Surrogate-model predictions

Pnnm NiSb2(010) on P63/mcm Y5Ge3(10-10) by estimated r2SCAN+rVV10 -> work of separation 2.06 J/m²
Fm-3m Pt(111) on Fd-3m Y2Ti2O7(110) by estimated r2SCAN+rVV10 (remark: this method failed a lab check: work of separation) -> work of separation 1.02 J/m²